Estimated by a model fitted to DFT

At the ML-predicted r2SCAN+rVV10 level, the CoSi2(110) (Fm-3m)/LaTaO4(001) (P21/c) interface (remark: this method failed a lab check: work of separation) shows a separation work of 0.87 J/m^2.

According to ML-predicted r2SCAN+rVV10, the ScB2(11-20) (P6/mmm)/BaWO4(101) (I41/a) interface (remark: this method failed a lab check: work of separation) has a separation work of 1.05 J/m^2.

At the ML-predicted r2SCAN+rVV10 level, the C(111) (Fd-3m)/Ca3GeO(011) (Imma) interface shows a separation work of 3.34 J/m^2.

According to ML-predicted r2SCAN+rVV10, the TiSe(10-10) (P63/mmc)/MgWO4(11-1) (P2/c) interface (remark: this method failed a lab check: work of separation) has a separation work of 1.13 J/m^2.

According to ML-predicted r2SCAN+rVV10, the ZrO2(111) (Fm-3m)/CaSe(100) (Fm-3m) interface has a separation work of 0.61 J/m^2.

At the ML-predicted r2SCAN+rVV10 level, the V(100) (Im-3m)/Ru(10-10) (P63/mmc) interface shows a separation work of 5.53 J/m^2.

At the ML-predicted r2SCAN+rVV10 level, TiN(001) on B-ended AlB2(0001) (aluminium diboride structure) (remark: this method has passed no lab check, and failed one on pairs that react) shows an ideal work of separation (W_sep) of 2.28 J/m^2.

According to ML-predicted r2SCAN+rVV10, the CuAl2(101) (I4/mcm)/MnAs(10-10) (P63/mmc) interface has a separation work of 1.64 J/m^2.

According to ML-predicted r2SCAN+rVV10, the CaSnF6(01-12) (R-3)/CaF2(110) (Fm-3m) interface has a separation work of 0.61 J/m^2.

According to ML-predicted r2SCAN+rVV10, R-3m AgInO2(01-12) on I41/amd CaCrO4(110) has a separation work of 0.68 J/m^2.

At the ML-predicted r2SCAN+rVV10 level, the ZnSe(110) (F-43m)/Sc4C3(110) (I-43d) interface shows a separation work of 1.84 J/m^2.

According to ML-predicted r2SCAN+rVV10, the Y2BiO2(101) (I4/mmm)/RbErS2(0001) (R-3m) interface (remark: this method failed a lab check: work of separation) has a separation work of 0.86 J/m^2.

At the ML-predicted r2SCAN+rVV10 level, the Ta(110) (Im-3m)/TaNi3(010) (Pmmn) interface shows a separation work of 5.23 J/m^2.

According to ML-predicted r2SCAN+rVV10, the PtGe2(010) (Pnnm)/ZrO2(001) (P42/nmc) interface (remark: this method failed a lab check: work of separation) has a separation work of 0.85 J/m^2.

According to ML-predicted r2SCAN+rVV10, the Ni(100) (Fm-3m)/Ba2ZnBi2(110) (Ibam) interface (remark: this method failed a lab check: work of separation) has a separation work of 1.47 J/m^2.

According to ML-predicted r2SCAN+rVV10, the Ni3Sn4(20-1) (C2/m)/Tl(0001) (P63/mmc) interface has a separation work of 1.35 J/m^2.

According to ML-predicted r2SCAN+rVV10, the Ta5Ge3(101) (I4/mcm)/Pd3Sn(111) (Pm-3m) interface has a separation work of 3.13 J/m^2.

At the ML-predicted r2SCAN+rVV10 level, Pd(111) on trigonal boria-structured B2O3(01−11) (remark: this method failed a lab check: a work of adhesion's change between two substrates) shows an ideal work of separation (W_sep) of 0.48 J/m^2.

At the ML-predicted r2SCAN+rVV10 level, P63/mmc TiSe(10-10) on Fm-3m TaC(100) shows a separation work of 0.98 J/m^2.

At the ML-predicted r2SCAN+rVV10 level, the Ni5Ge3(100) (C2)/Sc2C(01-11) (P-3m1) interface shows a separation work of 3.36 J/m^2.

At the ML-predicted r2SCAN+rVV10 level, Pnma IrSi(101) on Pnma SrH2(011) (remark: this method failed a lab check: work of separation) shows a separation work of 1.39 J/m^2.

According to ML-predicted r2SCAN+rVV10, Rh(111) on Ta-ended TaN(10−12) (tungsten carbide structure) (remark: this method has passed no lab check, and failed one on pairs that react) has an ideal work of separation (W_sep) of 5.22 J/m^2.

According to ML-predicted r2SCAN+rVV10, the Th3P4(110) (I-43d)/Ba2BiSbO6(11-20) (R-3) interface has a separation work of 1.94 J/m^2.

According to ML-predicted r2SCAN+rVV10, the WP2(010) (Cmc21)/BaTe(100) (Fm-3m) interface (remark: this method failed a lab check: work of separation) has a separation work of 0.61 J/m^2.

At the ML-predicted r2SCAN+rVV10 level, the Bi2Al4O9(010) (Pbam)/ZnSe(110) (F-43m) interface shows a separation work of 0.41 J/m^2.

At the ML-predicted r2SCAN+rVV10 level, P63/mmc Cr2AlC(0001) on P4mm BaTiO3(100) (remark: this method failed a lab check: work of separation) shows a separation work of 2.61 J/m^2.

According to ML-predicted r2SCAN+rVV10, Zr(0001) on V-terminated A15-structured V3Si(001) (remark: this method has passed no lab check, and failed one on pairs that react) has an ideal work of separation (W_sep) of 3.96 J/m^2.

At the ML-predicted r2SCAN+rVV10 level, the RuSi(110) (P213)/BaZnOS(110) (Cmcm) interface shows a separation work of 1.85 J/m^2.

According to ML-predicted r2SCAN+rVV10, Ce(111) on TiSi2(111) (C49 structure) (remark: this method has passed no lab check, and failed one on pairs that react) has an ideal work of separation (W_sep) of 2.9 J/m^2.

At the ML-predicted r2SCAN+rVV10 level, the Ni3Se2(01-12) (R32)/LaGa2(10-11) (P6/mmm) interface shows a separation work of 1.43 J/m^2.

According to ML-predicted r2SCAN+rVV10, La(001) on C-ended Ti3AlC(111) (antiperovskite structure) (remark: this method has passed no lab check, and failed one on pairs that react) has an ideal work of separation (W_sep) of 3.04 J/m^2.

According to ML-predicted r2SCAN+rVV10, I-4 Ni3P(100) on F-43m SiC(110) (remark: this method failed a lab check: work of separation) has a separation work of 3.15 J/m^2.